Compound  Theory  Remark  Hole barrier from the first layer into the second [eV]
In0.5Ga0.5As0.3125P0.6875/Ga0.25Al0.75As, strained to InP (001)  ML-HSE06 + spin-orbit coupling  this method failed a lab check  0.08
Ga0.0625In0.9375As/InAs0.1875P0.5Sb0.3125, strained to GaSb (001)  ML-HSE06 + spin-orbit coupling  this method failed a lab check  -0.13
GaSb/Ga0.5625In0.4375As, strained to InAs (110)  ML-HSE06 + spin-orbit coupling  this method failed a lab check  0.47
GaSb0.625As0.375/In0.3125Ga0.6875As0.9375Sb0.0625, strained to InP (110)  ML-HSE06 + spin-orbit coupling  this method failed a lab check  0.40
GaAs/In0.375Al0.625As0.8125P0.1875, strained to InP (001)  ML-HSE06 + spin-orbit coupling  this method failed a lab check  0.50
Zn0.5625Cd0.4375S0.125Se0.875/In0.5Ga0.5P0.75Sb0.25, strained to InP (001)  ML-HSE06 + spin-orbit coupling  this method failed a lab check  -0.92
Cd0.6875Zn0.3125Se/ZnTe, strained to InP (110)  ML-HSE06 + spin-orbit coupling  this method failed a lab check  -0.95
In0.1875Al0.125Ga0.6875As0.625P0.375/Ga0.9375Al0.0625As, strained to GaAs (110)  ML-HSE06 + spin-orbit coupling  this method failed a lab check  -0.17
CdSe0.125S0.875/ZnTe, strained to InAs0.3125P0.6875 (110)  ML-HSE06 + spin-orbit coupling  this method failed a lab check  -1.35
Ga0.0625In0.9375As/Ga0.5In0.5P, strained to InP (001)  ML-HSE06 + spin-orbit coupling  this method failed a lab check  0.39
Ge/Cd0.4375Zn0.5625S, strained to GaAs (001)  ML-HSE06 + spin-orbit coupling  this method failed a lab check  2.00
In0.875Ga0.125As0.5Sb0.5/AlSb on InAs(001)  ML-HSE06 + spin-orbit coupling  this method failed a lab check  0.27
In0.125Ga0.875As/In0.875Ga0.125As0.3125Sb0.6875 on In0.482Al0.518As(001)  ML-HSE06 + spin-orbit coupling  this method failed a lab check  -0.77
Mg0.75Zn0.25Se/Al0.1875In0.8125As, strained to InP (001)  ML-HSE06 + spin-orbit coupling  this method failed a lab check  -1.55
Ga0.5625In0.4375P/Ge0.15625Si0.84375, strained to GaAs (110)  ML-HSE06 + spin-orbit coupling  this method failed a lab check  -0.43
Ge0.84375Si0.15625/AlAs, strained to In0.0625Al0.375Ga0.5625As (001)  ML-HSE06 + spin-orbit coupling  this method failed a lab check  1.13
In0.125Al0.1875Ga0.6875Sb/Al0.75In0.25Sb, strained to In0.625Al0.375As (001)  ML-HSE06 + spin-orbit coupling  this method failed a lab check  0.22
Ge0.25Si0.75/Ge0.6875Si0.3125, strained to Si0.5Ge0.5 (001)  ML-HSE06 + spin-orbit coupling  this method failed a lab check  -0.34
CdTe0.3125S0.6875/InSb0.25As0.75, strained to GaSb (110)  ML-HSE06 + spin-orbit coupling  this method failed a lab check  -0.90
In0.8125Ga0.1875As0.1875P0.8125/In0.25Al0.4375Ga0.3125Sb on GaSb(001)  ML-HSE06 + spin-orbit coupling  this method failed a lab check  -0.61
Ga0.25Al0.75N/Zn0.625Mg0.375O, strained to AlN (0001)  ML-HSE06 + spin-orbit coupling  this method failed a lab check  -0.40
Ga0.1875Al0.8125P/AlP, strained to GaAs (110)  ML-HSE06 + spin-orbit coupling  this method failed a lab check  0.11
InAs/ZnSe on AlAs(001)  ML-HSE06 + spin-orbit coupling  this method failed a lab check  1.21
Al0.1875In0.8125As/InP0.1875As0.8125, strained to InP (001)  ML-HSE06 + spin-orbit coupling  this method failed a lab check  -0.06
Al0.8125Ga0.1875As/GaAs0.5P0.25Sb0.25 on GaAs(001)  ML-HSE06 + spin-orbit coupling  this method failed a lab check  -0.76
In0.1875Al0.6875Ga0.125N/AlN, strained to GaN (0001)  ML-HSE06 + spin-orbit coupling  this method failed a lab check  0.23
Si/Ge0.59375Si0.40625, strained to Si0.90625Ge0.09375 (001)  ML-HSE06 + spin-orbit coupling  this method failed a lab check  -0.59
In0.4375Ga0.5625As/InP on GaP0.3125Sb0.6875(001)  ML-HSE06 + spin-orbit coupling  this method failed a lab check  0.45
In0.625Ga0.375As0.875Sb0.125/In0.625Ga0.375As0.625Sb0.375, strained to InP (110)  ML-HSE06 + spin-orbit coupling  this method failed a lab check  -0.31
Mg0.5625Zn0.4375S/Al0.75In0.25As, strained to In0.8125Ga0.1875P (001)  ML-HSE06 + spin-orbit coupling  this method failed a lab check  -1.57
GaAs0.125P0.875/AlAs0.875P0.125 on GaAs(001)  ML-HSE06 + spin-orbit coupling  this method failed a lab check  0.39
AlAs/InP0.25As0.75, strained to Al0.75Ga0.25P (001)  ML-HSE06 + spin-orbit coupling  this method failed a lab check  -0.78